Estimated by a model fitted to DFT

Formula & Symmetry & System & Theory & Remark & Result \\
\hline
monoclinic HfO2 & P21/c & interstitial Be next to interstitial O & surrogate HSE06 & - & pairing energy (Beᵢ⁰ + Oᵢ²⁻ → (Beᵢ-Oᵢ)²⁻, > 0 is attractive) 0.43 eV \\
SiC & P6₃mc & interstitial W (Wᵢ) diffusion, 4H, +1 charge state & ML-predicted r²SCAN & - & migration barrier 2.4 eV \\
m-ZrO₂ & - & nearest-neighbor Cu_Zr–Ta_Zr pair & surrogate HSE06 & shallow levels aren't counted & (2+/1+) charge transition level above the VBM 0.38 eV \\